Q: What does ML-r2SCAN+rVV10 give for monoclinic AgBi5S8 (#12) (at 300 K)?
A: The median mean free path of heat carriers is 6.2 nm.

Task: estimate the ML-r2SCAN+rVV10 result for RaAu2S2 (I41/amd) (at 300 K).
Answer: median mean free path of heat carriers 12.6 nm

Task: estimate the ML-r2SCAN+rVV10 result for tetragonal Cd3BeS4 (#121) (at 300 K).
Answer: median mean free path of heat carriers 155 nm

Task: estimate the ML-r2SCAN result for triclinic Na4GeO4 (#2) (at 300 K).
Answer: median mean free path of heat carriers 19.0 nm

Task: estimate the ML-r2SCAN+U result for monoclinic Mn2RuSnO6 (#4) (at 300 K).
Answer: median mean free path of heat carriers 45 nm

Q: What does ML-r2SCAN give for triclinic La4TbGd3O12 (#1) (at 300 K)?
A: The median mean free path of heat carriers is 69 nm.

Task: estimate the ML-r2SCAN result for monoclinic Ca6Al6As10O33 (#13) (at 300 K).
Answer: median mean free path of heat carriers 38 nm

Q: What does ML-r2SCAN give for trigonal PtP2O6 (#162) (at 300 K)?
A: The median mean free path of heat carriers is 128 nm.